Estimates for ideal, clean interfaces

Compound & Theory & Remark & Ideal work of separation [J/m²] \\
\hline
Sn(100) in contact with O-ended PdCoO2(0001) (delafossite structure) & ML-estimated r²SCAN+rVV10 & this method has passed no lab check, and failed one on pairs that react & 2.6 \\
tetragonal Ir3Si(110) grown on hexagonal Re(10-10) & ML-estimated r²SCAN+rVV10 & - & 5.8 \\
hexagonal Ti2AlC(0001) grown on orthorhombic ZrTe5(010) & ML-estimated r²SCAN+rVV10 & - & 2.3 \\
rhombohedral CaPdF6(10-11) grown on rhombohedral InF3(10-11) & ML-estimated r²SCAN+rVV10 & - & 0.9 \\
hexagonal Re(10-10) grown on cubic AlP(100) & ML-estimated r²SCAN+rVV10 & this method failed a lab check: work of separation & 3.4 \\
tetragonal InGaP2(112) [zincblende (110)] grown on rhombohedral BaTiO3(11-20) & ML-estimated r²SCAN+rVV10 & - & 1.2 \\
monoclinic TaTe2(20-1) grown on Cu3Au-type VIr3(100) & ML-estimated r²SCAN+rVV10 & - & 2 \\
tetragonal Hf2Ge(211) grown on bcc Cr(110) & ML-estimated r²SCAN+rVV10 & - & 3.4 \\
hexagonal WC(10-10) grown on antifluorite Na2O(110) & ML-estimated r²SCAN+rVV10 & this method failed a lab check: work of separation & 1.3 \\
L12-ordered CuAu3(100) grown on cubic CoSi2(110) & ML-estimated r²SCAN+rVV10 & - & 3 \\
orthorhombic NiSi(001) grown on TaN(11-20) (P-6m2) & ML-estimated r²SCAN+rVV10 & - & 3.9 \\
rhombohedral NaInSe2(01-12) grown on orthorhombic Bi2O2S(021) & ML-estimated r²SCAN+rVV10 & - & 0.4 \\
P4/mmm CoPt(001) on Pnma TiSi(210) & ML-estimated r²SCAN+rVV10 & - & 4.2 \\
cubic LaH2(111) grown on trigonal TiTe2(0001) & ML-estimated r²SCAN+rVV10 & - & 1.3 \\
cubic YZn(100) grown on rhombohedral BaGeF6(01-12) & ML-estimated r²SCAN+rVV10 & this method failed a lab check: work of separation & 1.3 \\
NaCl-type TbAs(100) grown on tetragonal SnO2(110) & ML-estimated r²SCAN+rVV10 & this method failed a lab check: work of separation & 1.4 \\
hexagonal Cd(0001) grown on orthorhombic Sr2SnS4(100) & ML-estimated r²SCAN+rVV10 & this method failed a lab check: work of separation & 0.5 \\
cubic AuZn(100) grown on chalcopyrite-type ZnSnSb2(100) & ML-estimated r²SCAN+rVV10 & this method failed a lab check: work of separation & 1.2 \\
Pmmn Cu3Al(100) on Fd-3m LuRh2(111) & ML-estimated r²SCAN+rVV10 & - & 4 \\
orthorhombic YGe3(021) grown on orthorhombic Ag3Sn(100) & ML-estimated r²SCAN+rVV10 & - & 1.5 \\
Cmcm Pd3S(111) on I4/mmm Ba2HfS4(110) & ML-estimated r²SCAN+rVV10 & this method failed a lab check: work of separation & 1.4 \\
wolframite-type ZnWO4(110) grown on benitoite-type BaTiSi3O9(0001) & ML-estimated r²SCAN+rVV10 & - & 1.5 \\
Pnma Sr3SiO(010) on P-31m CdAs2O6(10-10) & ML-estimated r²SCAN+rVV10 & - & 2.8 \\
cubic PdCu3(110) grown on cubic Mo3Ga(100) & ML-estimated r²SCAN+rVV10 & - & 4.3 \\